Estimates from a network trained on simulations for possibly hypothetical materials (not calculations).

According to ML-r2SCAN and r2SCAN+rVV10, KGeSb (space group Pnma, #62) has an optical anisotropy Δn of 0.554.